ML-HSE06 predicts that B2ON2 (#31) has an estimated band gap of 6.02 eV.

ML-r2SCANh predicts that BaCa2WN4 (#61) has a static permittivity of 13.2.